Properties predicted by machine learning for materials that may not exist (not simulated directly).

[ML-HSE06] SrIn₂SeS₄ (No. 4): estimated band gap = 2.1 eV
[ML-HSE06] zinc(II) bromide (ZnBr₂) (No. 164): estimated band gap = 4.4 eV
[ML-DD-r²SCANH with spin-orbit coupling] Na₆Sr₄TaSbO₁₂ (No. 2): estimated band gap = 6.1 eV
[ML-HSE06] C₂₁H₁₂SN₃O (No. 2): estimated band gap = 1.3 eV
[an ML model of an optimally tuned hybrid with spin-orbit coupling] Rb8AlCr7Cu8S24 (Cmcm): estimated band gap = 1.5 eV
[ML-HSE06] Ba12Na3GdAs4Rh2Br12 (C2/c): estimated band gap = 1.6 eV
[ML-HSE06] Rb₃NaTh₂GeTeSe₁₀ (No. 164): estimated band gap = 1.7 eV
[ML-G0W0 with spin-orbit coupling] Tl₄Ag₃AuMg₂S₈ (No. 16): estimated band gap = 1.2 eV